monoclinic La2Dy2Mg (No. 12) / ML-r²SCAN / 650 nm reflectance 65.4 %
BaSrSiO4 (P31m) / ML-r²SCAN / combined IR intensity of all vibrational modes 4339 km/mol